These calculated values have been blurred a little, so none is exact

{"compound": "diamond cubic Si", "system": "interstitial Li atom paired with an interstitial O atom", "method": "approximate HSE06 hybrid DFT", "binding energy (positive if they attract) (Fermi level at the valence band's top) [eV]": 0.18}
{"compound": "4H-SiC", "space_group": "P6_3mc", "system": "B substituting for C paired with a C interstitial", "method": "approximate HSE06 hybrid DFT", "remark": "B_C–C_i(+1) has rearranged away from the named sites", "binding energy (positive if they attract) (B_C(-1) + C_i(+2) → B_C–C_i(+1)) [eV]": 3.4}